Estimates for ideal, clean interfaces

1. tetragonal NbP(001) with a Heusler Co₂FeSi(111) overlayer: ML-predicted r2SCAN+rVV10 work of separation (WoS) 4.68 J/m²
2. tetragonal GeO₂(110) with an orthorhombic Ba₂ZnBi₂(110) overlayer: ML-predicted r2SCAN+rVV10 work of separation (WoS) 1.08 J/m²
3. ferroelectric orthorhombic ZrO₂(110) with a hexagonal Ti₅Si₃(10-10) overlayer: ML-predicted r2SCAN+rVV10 (remark: this method failed a lab check: work of separation) work of separation (WoS) 3.07 J/m²
4. tetragonal CaO₂(001) with a rhombohedral BaTiO₃(11-20) overlayer: ML-predicted r2SCAN+rVV10 work of separation (WoS) 0.93 J/m²
5. fcc Ac(100) with a hexagonal Re(10-10) overlayer: ML-predicted r2SCAN+rVV10 work of separation (WoS) 3.01 J/m²
6. cubic HfN(100) with an orthorhombic CuTe(001) overlayer: ML-predicted r2SCAN+rVV10 work of separation (WoS) 1.47 J/m²
7. tetragonal BiOI(001) with a trigonal Ta₂C(10-10) overlayer: ML-predicted r2SCAN+rVV10 (remark: this method failed a lab check: work of separation) work of separation (WoS) 1.2 J/m²
8. rhombohedral Pt₂Te₃(0001) with a hexagonal Ti₂GaC(0001) overlayer: ML-predicted r2SCAN+rVV10 work of separation (WoS) 2.57 J/m²